Estimated by a model fitted to DFT

Compound & Theory & Remark & Work of separation [J m-2] \\
\hline
orthorhombic Ir$_2$Si(100)/tetragonal CoPt(100) stack & ML-r2SCAN+rVV10 & - & 4.75 \\
Cu3Au-type VIr$_3$(110)/cubic ZnS(110) stack & ML-r2SCAN+rVV10 & this method failed a lab check: work of separation & 2.44 \\
cubic ZnAl$_2$O$_4$(100)/cubic LiBr(100) stack & ML-r2SCAN+rVV10 & - & 1.08 \\
hexagonal YB$_2$(10$\bar{1}$1)/D0a Cu$_3$Al(001) stack & ML-r2SCAN+rVV10 & - & 2.58 \\
ε-GaSe(0001)/trigonal SrMg$_2$As$_2$(0001) stack & ML-r2SCAN+rVV10 & - & 0.32 \\
tetragonal Ti$_5$Si$_4$(100)/tetragonal Nb$_3$B$_2$(100) stack & ML-r2SCAN+rVV10 & - & 4.8 \\
cubic ZnAl$_2$O$_4$(100)/B1 LiF(100) stack & ML-r2SCAN+rVV10 & - & 0.67 \\
tetragonal ZrAl$_3$(001)/TiSi$_2$(010) (Fddd) stack & ML-r2SCAN+rVV10 & - & 2.69 \\
WC-type ZrTe(10$\bar{1}$1)/orthorhombic PdSi(101) stack & ML-r2SCAN+rVV10 & - & 2.3 \\
orthorhombic K$_2$S$_3$(100)/orthorhombic inverse perovskite Sr$_3$SiO(001) stack & ML-r2SCAN+rVV10 & - & 1.55 \\
tetragonal MgSiAs$_2$(101)/P-AuBr(001) stack & ML-r2SCAN+rVV10 & - & 0.26 \\
SiO$_2$(001) (P4$_1$2$_1$2)/cubic Ca$_3$SnO(100) stack & ML-r2SCAN+rVV10 & - & 2.6 \\